# Properties predicted by machine learning for real and hypothetical materials (not first-principles results)

crystal & method & remark & threshold-voltage change (ΔVTH) [V] \\
\hline
amorphous SiO2/HfO2 with an oxide layer of 50% V and 50% Mg & ML-DFT-r2SCAN & a learned potential made the glass; this method failed a lab check; the HfO2 is largely crystalline & -0.206 \\
amorphous SiO2/HfO2 stack with an oxide layer whose cations are 75% zirconium and 25% silver & ML-DFT-r2SCAN & a learned potential made the glass; this method failed a lab check; the HfO2 is largely crystalline & -0.425 \\
amorphous SiO2/HfO2 stack with an oxide layer whose cations are 50% gallium and 50% strontium & ML-DFT-r2SCAN & a learned potential made the glass; this method failed a lab check; the HfO2 is largely crystalline & -0.619 \\
amorphous SiO2/HfO2 stack with an oxide layer whose cations are 75% rubidium and 25% ytterbium & ML-DFT-r2SCAN & a learned potential made the glass; this method failed a lab check; the HfO2 is largely crystalline & -1.751 \\
amorphous SiO2/HfO2 stack with an oxide layer whose cations are 75% germanium and 25% strontium & ML-DFT-r2SCAN & a learned potential made the glass; this method failed a lab check; the HfO2 is largely crystalline & -0.407 \\
amorphous SiO2/HfO2 stack with an oxide layer whose cations are 75% germanium and 25% gallium & ML-DFT-r2SCAN & a learned potential made the glass; this method failed a lab check; the HfO2 is largely crystalline & -0.006 \\
amorphous SiO2/HfO2 stack with an oxide layer whose cations are 75% lithium and 25% boron & ML-DFT-r2SCAN & a learned potential made the glass; this method failed a lab check; the HfO2 is largely crystalline & -0.806 \\
amorphous SiO2/HfO2 stack with an oxide layer whose cations are 75% calcium and 25% carbon & ML-DFT-r2SCAN & a learned potential made the glass; this method failed a lab check; the HfO2 is largely crystalline & -0.805 \\
amorphous SiO2/HfO2 with an oxide layer of 50% Ga and 50% Li & ML-DFT-r2SCAN & a learned potential made the glass; this method failed a lab check; the HfO2 is largely crystalline & -0.529 \\
amorphous SiO2/HfO2 stack with an oxide layer whose cations are 50% rubidium and 50% terbium & ML-DFT-r2SCAN & a learned potential made the glass; this method failed a lab check; the HfO2 is largely crystalline & -1.210 \\
amorphous SiO2/HfO2 stack with an oxide layer whose cations are 75% cesium and 25% gadolinium & ML-DFT-r2SCAN & a learned potential made the glass; this method failed a lab check; the HfO2 is largely crystalline & -1.772 \\
SiO2/HfO2 (amorphous, dipole layer: Ag oxide) & ML-DFT-r2SCAN & a learned potential made the glass; this method failed a lab check; the HfO2 is largely crystalline & -0.945 \\
amorphous SiO2/HfO2 with an oxide layer of 75% U and 25% Dy & ML-DFT-r2SCAN & a learned potential made the glass; this method failed a lab check; the HfO2 is largely crystalline & -0.186 \\
amorphous SiO2/HfO2 stack with an oxide layer whose cations are 50% scandium and 50% cerium & ML-DFT-r2SCAN & a learned potential made the glass; this method failed a lab check; the HfO2 is largely crystalline & -0.378 \\
amorphous SiO2/HfO2 with an oxide layer of 50% P and 50% V & ML-DFT-r2SCAN & a learned potential made the glass; this method failed a lab check; the HfO2 is largely crystalline & -0.387 \\
amorphous SiO2/HfO2 stack with an oxide layer whose cations are 50% aluminum and 50% boron & ML-DFT-r2SCAN & a learned potential made the glass; this method failed a lab check; the HfO2 is largely crystalline & 0.027 \\
amorphous SiO2/HfO2 stack with an oxide layer whose cations are 75% beryllium and 25% terbium & ML-DFT-r2SCAN & a learned potential made the glass; this method failed a lab check; the HfO2 is largely crystalline & -0.086 \\
amorphous SiO2/HfO2 with an oxide layer of 75% Nb and 25% Pm & ML-DFT-r2SCAN & a learned potential made the glass; this method failed a lab check; the HfO2 is largely crystalline & -0.231 \\
amorphous SiO2/HfO2 with an oxide layer of 50% Ba and 50% Ta, at 10.9×10¹⁴ cations/cm² & ML-DFT-r2SCAN & a learned potential made the glass; this method failed a lab check; the HfO2 is largely crystalline & -0.784 \\
amorphous SiO2/HfO2 stack with an oxide layer whose cations are 50% calcium and 50% praseodymium & ML-DFT-r2SCAN & a learned potential made the glass; this method failed a lab check; the HfO2 is largely crystalline & -0.777 \\
amorphous SiO2/HfO2 with an oxide layer of 75% Sm and 25% Cs & ML-DFT-r2SCAN & a learned potential made the glass; this method failed a lab check; the HfO2 is largely crystalline & -0.830 \\
amorphous SiO2/HfO2 with a mixed-oxide dipole layer (50% Po, 50% Y, 10.9×10¹⁴ cations/cm²) & ML-DFT-r2SCAN & a learned potential made the glass; this method failed a lab check; the HfO2 is largely crystalline & -0.736 \\
amorphous SiO2/HfO2 with a mixed-oxide dipole layer (50% Al, 50% Gd, 10.9×10¹⁴ cations/cm²) & ML-DFT-r2SCAN & a learned potential made the glass; this method failed a lab check; the HfO2 is largely crystalline & -0.207 \\